A fitted model's guesses.

We ran ML-r2SCAN meta-GGA on AlCoMn in No. 62 and found that its bare plasma frequency ω_pl is 3.1 eV.
When a-GeO2-TiO2-SiO2 (18 mol% TiO2 and 13 mol% SiO2, balance GeO2) is calculated with ML-r²SCAN+rVV10 (remark: a learned potential made the glass), the dens. is 3.4 g/cc.
When La4BaTe5 in No. 12 is calculated with ML-HSE06 hybrid DFT, the estimated band-gap energy is 0.0 eV.
We ran ML-r2SCAN meta-GGA on a neutral N monovacancy in Sc5BN4 in No. 63 (at the N-rich extreme) and found that its E_form is 4.3 eV.
When Pnma CaTiO3(010) deposited on Pnma MgB4(101), coincidence cell 2 is calculated with ML-r²SCAN+rVV10 with HSE06 band edges, the band offset VBM(film) − VBM(substrate) is -3.8 eV.
When ordered Sr7Al0.75In2.25O2 in No. 65 is calculated with ML-r2SCAN meta-GGA, the formation energy per atom is -1.3 eV per atom.
We ran an ML model of a dielectric-dependent hybrid+SOC on a La0.5Bi0.5ScO3/CaTiO3 heterostructure, pseudomorphic on KTaO3(001) (remark: this method failed a lab check) and found that its band offset CBM(second layer) − CBM(first layer) is -0.9 eV.
When 1L HfSe2/Pd(100) is calculated with ML-r²SCAN+rVV10 with HSE06 band edges (remark: this method failed a lab check), the n-type Schottky barrier is 0.4 eV.
When ordered Hg0.45Zn0.55Se0.8S0.2 in No. 13 is calculated with ML-r2SCAN meta-GGA, the estimated band-gap energy is 0.7 eV.
We ran ML-r²SCAN with hybrid band edges on GaAs with an a-Sc0.8Ga0.2O1.5 overlayer (remark: a learned potential made the glass; this method failed a lab check) and found that its conduction band offset (insulator minus the semiconductor) is 1.8 eV.
We ran ML-r2SCAN meta-GGA on Pb3Mg4Na4 in No. 139 and found that its bare plasma frequency ω_pl is 1.9 eV.
We ran ML-r²SCAN+rVV10 on CsNaB2Cl8 in P-3 and found that its hole effective mass m_p* is 8 m_e.
When the (101) surface of K2CdO2 in I4/mmm (from the bulk band edges) is calculated with ML-HSE06 hybrid DFT, the ionization potential (IP) is 3.8 eV.
We ran ML-r2SCAN meta-GGA on the (10-2) MgNa2GeO4 surface in No. 7 and found that its specific surface energy is 0.9 J m-2.
When NaBiSiO5 in C2/c (at 300 K) is calculated with ML-r2SCAN meta-GGA, the κ_lat without phonon-isotope scattering is 2.2 W/m-K.
We ran ML-r²SCAN+rVV10 on the (211) PtFe8 surface in No. 139 and found that its specific surface energy is 2.8 J m-2.
We ran ML-r²SCAN with HSE06 band edges on Li at the Sr position in MoSrO4 in No. 88 (remark: further charges may be stable) and found that its transition level ε(0/-1) measured from the VBM is 1.1 eV.
When a-Te62Ge31Zn7 is calculated with ML-r²SCAN+rVV10 (remark: a learned potential made the glass), the E_form is 0.0 eV per atom.
We ran ML-r²SCAN+rVV10 with HSE06 band edges on Fm-3m RbF(100) deposited on P3221 GeS2(10-11), coincidence cell 2 and found that its band offset VBM(film) − VBM(substrate) is -0.7 eV.
When GaN with an a-Pr2O3 overlayer is calculated with ML-r²SCAN with hybrid band edges (remark: a learned potential made the glass; this method failed a lab check; 4f levels left out), the conduction band offset (insulator minus the semiconductor) is 1.4 eV.
We ran ML-r²SCAN+rVV10 with HSE06 band edges on the SnO2-terminated BaSnO3(001) (cubic perovskite type)–RuAl(110) interface and found that its n-type Schottky barrier is -0.3 eV.
We ran ML-r²SCAN+rVV10 on UNa2Sr2Se5 in No. 12 and found that its estimated band-gap energy is 0.7 eV.
When P63mc CdS(11-20) deposited on R-3c Ba3W2O9(01-12) is calculated with ML-r²SCAN+rVV10 with HSE06 band edges, the band offset VBM(film) − VBM(substrate) is 1.4 eV.
We ran ML-DFT (PBEsol) on Al2Cu2La in No. 139 and found that its ρ(300 K) is 19 micro-ohm cm.